| Crystal | Space group | Method | Predicted band gap [eV] |
|---|---|---|---|
| monoclinic Pb2I3BrN4 | C2/m | ML-DFT-HSE06 | 3.10 |
| triclinic HgAu2AlTe3S | P-1 | ML-DFT-HSE06 | 0.04 |
| orthorhombic CaAu2In2 | Pnma | ML-DFT-HSE06 | 0.00 |
| trigonal As(VO4)(SeO3) | P-3 | ML-DFT-HSE06 | 3.28 |
| BaLaSbO5 | Pna21 | ML-DD-r²SCANH with spin-orbit coupling | 5.83 |
| monoclinic H4I3ClF12 | Pc | ML-DFT-HSE06 | 4.95 |
| Sr4BiAsN | Cmcm | ML-DFT-HSE06 | 0.00 |
| tetragonal Ga3Sb | I4/mmm | ML-HSE06 with spin-orbit coupling | 0.00 |
| Li2Si6B6MoPt | R-3 | ML-DFT-HSE06 | 0.21 |
| Hf2O(AsO4)2 | C2/m | ML-DD-r²SCANH with spin-orbit coupling | 7.89 |
| orthorhombic AgPd3O6 | Cmmm | ML-DFT-HSE06 | 0.00 |
| LaAu2Ge3 | I4/mmm | ML-DFT-HSE06 | 0.00 |